ScSiTe$_3$ (P$\bar{3}$1m), Sb atom occupying a Te lattice site (Sb$_{\mathrm{Te}}$), in the growth limit that most favours this defect by ML-r²SCAN+rVV10 with HSE06 band edges (remark: further charges may be stable) → defect formation enthalpy with the Fermi energy at midgap 1.48 eV
SrZn2O3 (Immm), interstitial Al by an ML model of the study of a defect (r²SCAN, against HSE06's band edges) (remark: further charges may be stable) → defect formation energy at mid-gap under the most favorable growth conditions 2.67 eV
Ag$_3$Ge$_5$P$_6$ (I$\bar{4}$3m), Cu in an interstitial position (Cu$_{\mathrm{i}}$) by an ML model of the study of a defect (r²SCAN, against HSE06's band edges) (remark: further charges may be stable) → defect formation energy at mid-gap under the most favorable growth conditions 1.31 eV
ordered Zn$_{0.2}$Mg$_{0.8}$Te (R3m), H in an interstitial position (H$_{\mathrm{i}}$) by an ML model of the study of a defect (r²SCAN, against HSE06's band edges) (remark: further charges may be stable) → defect formation energy at mid-gap under the most favorable growth conditions 1.77 eV
TlGa$_5$Te$_8$ (I$\bar{4}$m2), Ta atom occupying a Te lattice site (Ta$_{\mathrm{Te}}$) by an ML model of the study of a defect (r²SCAN, against HSE06's band edges) (remark: further charges may be stable) → defect formation energy at mid-gap under the most favorable growth conditions 3.71 eV
CsNaTe (P4/nmm), Mg on Na's site, in the growth that favours it most by ML-r²SCAN+rVV10 with HSE06 band edges (remark: further charges may be stable) → defect formation enthalpy with the Fermi energy at midgap -0.33 eV
YInWO6 (P42nm), Y vacancy, in the growth that favours it most by ML-r²SCAN with HSE06 band edges (remark: further charges may be stable) → defect formation enthalpy with the Fermi energy at midgap 3.07 eV
ordered CdSe$_{0.25}$S$_{0.75}$ (R3m), vacant Se site (Va$_{\mathrm{Se}}$) by an ML model of the study of a defect (r²SCAN, against HSE06's band edges) (remark: further charges may be stable) → defect formation energy at mid-gap under the most favorable growth conditions 0.94 eV